Estimated by a model fitted to DFT

At the ML-estimated r2SCAN+rVV10 level, NdSe(100) [Fm-3m] deposited on TiB(101) [Pnma] shows a work of separation of 2.2 J/m².
At the ML-estimated r2SCAN+rVV10 level, Zr2Ni(211) [I4/mcm] deposited on Cu2ZnSiS4(010) [Pmn21] (remark: this method failed a lab check: work of separation) shows a work of separation of 2 J/m².
According to ML-estimated r2SCAN+rVV10, InF3(10-14) [R-3c] deposited on FeSi2(010) [Cmce] has a work of separation of 1.5 J/m².
At the ML-estimated r2SCAN+rVV10 level, CaAg(111) [Cmcm] deposited on SrMg(110) [Pm-3m] shows a work of separation of 1.1 J/m².